Estimated by a model fitted to DFT

{"compound": "orthorhombic MoO₃(100)/cubic BN(110)", "method": "ML-r2SCAN+rVV10", "work of separation W_sep [J/m²]": 0.91}
{"compound": "hexagonal Tl(0001)/hexagonal Os(101̄1)", "method": "ML-r2SCAN+rVV10", "work of separation W_sep [J/m²]": 2.56}
{"compound": "hexagonal Zr₅Al₃C(101̄0)/orthorhombic SrSnO₃(001)", "method": "ML-r2SCAN+rVV10", "remark": "this method failed a lab check: work of separation", "work of separation W_sep [J/m²]": 3.47}
{"compound": "Pnma LaAsTe(100) on F-43m AlAs(100)", "method": "ML-r2SCAN+rVV10", "work of separation W_sep [J/m²]": 0.95}